Properties predicted by machine learning for known or invented materials (not first-principles results):

| Crystal | Symmetry | Theory | Optical birefringence |
|---|---|---|---|
| Ba3Sr6MgCd2Te12 | P-1 | ML-r²SCAN and r²SCAN+rVV10 | 0.023 |
| NaAgWO4 | Pnma, No. 62 | ML-r2SCAN | 0.068 |
| Ca3NbAs3O | Pnma, No. 62 | ML-r²SCAN and r²SCAN+rVV10 | 0.471 |
| Zr4TiSiN4F12 | P21/c, No. 14 | ML-r²SCANh, of the electrons alone, at long wavelengths | 0.484 |
| TbInS2 | P21/c, No. 14 | ML-HSE06 | 0.178 |
| Cu2As2Se7 | C2/c | ML-HSE06 | 0.665 |
| Sr2GeZrO6 | P21/c, No. 14 | ML-r²SCAN, of the electrons alone, at long wavelengths | 0.007 |
| CaSnTeS | Pmm2 | ML-HSE06 | 0.958 |
| Al3MoO6 | P21/m, No. 11 | ML-HSE06 | 0.093 |
| CuFeSeS | I212121 | ML-HSE06 | 0.080 |
| Hf4Mg3MnCr3FeN12 | C2/m, No. 12 | ML-HSE06 | 0.252 |
| B3SeS2BrCl2 | C2/m, No. 12 | ML-r²SCAN, of the electrons alone, at long wavelengths | 0.459 |
| SrCa2As2 | P-3m1, No. 164 | ML-r²SCAN and r²SCAN+rVV10 | 0.068 |
| Ca3P4 | Fdd2, No. 43 | ML-r²SCANh, of the electrons alone, at long wavelengths | 0.473 |
| MoOF3 (molybdenum oxide trifluoride) | P42/nmc, No. 137 | ML-r²SCAN+U and HSE06 | 0.408 |
| Be3FeAlO6 | R3m, No. 160 | ML-r2SCAN | 0.069 |